{"formula": "HgxMg1−xS (x = 0.25)/MgS1−xTex (x = 0.375) heterojunction grown on GaAs(110)", "xc": "ML-HSE06 + spin-orbit coupling", "remark": "this method failed a lab check", "conduction band offset (MgS0.625Te0.375 relative to Hg0.25Mg0.75S) [eV]": 0.82}
{"formula": "Zn0.0625Mg0.9375S0.4375Se0.5625/Zn0.8125Mg0.1875Se0.8125S0.1875 heterojunction grown on InP(001)", "xc": "ML-HSE06 + spin-orbit coupling", "remark": "this method failed a lab check", "conduction band offset (Zn0.8125Mg0.1875Se0.8125S0.1875 relative to Zn0.0625Mg0.9375S0.4375Se0.5625) [eV]": -0.45}
{"formula": "CdS1−xTex (x = 0.25)/InxAl1−xSb (x = 0.0625) heterojunction grown on In0.375Al0.625As(001)", "xc": "ML-HSE06 + spin-orbit coupling", "remark": "this method failed a lab check", "conduction band offset (In0.0625Al0.9375Sb relative to CdS0.75Te0.25) [eV]": 0.86}
{"formula": "InxAl1−xAs (x = 0.125)/Hg0.375Zn0.4375Cd0.1875S heterojunction grown on Si0.75Ge0.25(001)", "xc": "ML-HSE06 + spin-orbit coupling", "remark": "this method failed a lab check", "conduction band offset (Hg0.375Zn0.4375Cd0.1875S relative to In0.125Al0.875As) [eV]": -0.82}
{"formula": "In0.0625Al0.125Ga0.8125As/Al0.25Ga0.75As0.875P0.125 heterojunction grown on Ge(110)", "xc": "ML-HSE06 + spin-orbit coupling", "remark": "this method failed a lab check", "conduction band offset (Al0.25Ga0.75As0.875P0.125 relative to In0.0625Al0.125Ga0.8125As) [eV]": 0.18}
{"formula": "In0.5Al0.5P/Al0.125Ga0.875As0.3125Sb0.6875 on GaAs(001)", "xc": "ML-HSE06 + spin-orbit coupling", "remark": "this method failed a lab check", "conduction band offset (Al0.125Ga0.875As0.3125Sb0.6875 relative to In0.5Al0.5P) [eV]": 0.10}
{"formula": "InxAl1−xAs (x = 0.8125)/In0.1875Ga0.8125As0.8125P0.1875 heterojunction grown on InP(001)", "xc": "ML-HSE06 + spin-orbit coupling", "remark": "this method failed a lab check", "conduction band offset (In0.1875Ga0.8125As0.8125P0.1875 relative to In0.8125Al0.1875As) [eV]": 0.09}
{"formula": "In0.1875Al0.3125Ga0.5P/In0.375Al0.375Ga0.25P heterojunction grown on In0.375Ga0.625As(001)", "xc": "ML-HSE06 + spin-orbit coupling", "remark": "this method failed a lab check", "conduction band offset (In0.375Al0.375Ga0.25P relative to In0.1875Al0.3125Ga0.5P) [eV]": 0.07}
{"formula": "InxGa1−xP (x = 0.5625)/AlAs heterojunction grown on In0.6875Al0.3125P(001)", "xc": "ML-HSE06 + spin-orbit coupling", "remark": "this method failed a lab check", "conduction band offset (AlAs relative to In0.5625Ga0.4375P) [eV]": 0.08}
{"formula": "In0.25Al0.75P0.875Sb0.125/Si0.25Ge0.6875Sn0.0625 heterojunction grown on Ge(110)", "xc": "ML-HSE06 + spin-orbit coupling", "remark": "this method failed a lab check", "conduction band offset (Si0.25Ge0.6875Sn0.0625 relative to In0.25Al0.75P0.875Sb0.125) [eV]": 0.02}
{"formula": "In0.6875Al0.3125As0.6875Sb0.3125/AlAs0.375Sb0.625 on InAs(001)", "xc": "ML-HSE06 + spin-orbit coupling", "remark": "this method failed a lab check", "conduction band offset (AlAs0.375Sb0.625 relative to In0.6875Al0.3125As0.6875Sb0.3125) [eV]": 0.64}
{"formula": "In0.4375Al0.4375Ga0.125P0.625Sb0.375/Al0.9375Ga0.0625As0.625Sb0.375 on InP(001)", "xc": "ML-HSE06 + spin-orbit coupling", "remark": "this method failed a lab check", "conduction band offset (Al0.9375Ga0.0625As0.625Sb0.375 relative to In0.4375Al0.4375Ga0.125P0.625Sb0.375) [eV]": -0.04}